Output of a DFT surrogate for possibly hypothetical materials (not simulated directly).

With ML-r2SCAN, we obtain for Y2PaC2 (No. 35) an electrical resistivity at 300 K of 71 μΩ-cm.
Calculations on the (01-15) facet of SnMoO3 (No. 160) with ML-r²SCAN+rVV10 yield a vacuum work function of 4.35 eV.
With ML-r2SCAN, we obtain for amorphous Co0.62Fe0.17B0.16Ta0.05 (remark: a learned potential made the glass; the modulus is about 15% above a fully relaxed glass's) a Young's modulus of 177 GPa.
With ML-r2SCAN, we obtain for SrCd2O3 (No. 63) an isotope-pure κ_ph at T = 300 K, averaged over directions (BTE, r2SCAN) of 5.5 W/(m K).
Calculations on Cu3Ir13RuRh3 (No. 47) with ML-r2SCAN yield a plasma energy ħω_p of 4.88 eV.
Calculations on the In–c-BN(001) interface with ML-r²SCAN with HSE06 band edges (remark: this method failed a lab check) yield a Schottky barrier height for electrons of 3.19 eV.
With ML-r2SCAN, we obtain for HfSn on Ge(110) a specific interfacial energy of 0.31 J/m2.
Calculations on CaRhPdSi (No. 63) with ML-r2SCAN yield a bulk modulus B of 115 GPa.
With ML-r²SCAN with HSE06's shift, we obtain for La₂₀.₅Al₇.₈Ta₆.₇Bi₂.₂O₆₂.₇ glass (remark: a learned potential made the glass; this method failed a lab check) a predicted Tauc optical gap of 4.65 eV.
Calculations on Dy on SiGe(001) with ML-r2SCAN yield a specific interfacial energy of -2.53 J/m2.
With ML-DD-RSH-CAM, we obtain for Ni_{Mg} in CuMg2GaTe4 (No. 121) (remark: further charges may be stable) a charge-state transition level (0/-) referenced to the VBM of 1.84 eV.
Calculations on WP2O7 (No. 2) with ML-r²SCAN+U yield an E_form of -2.34 eV per atom.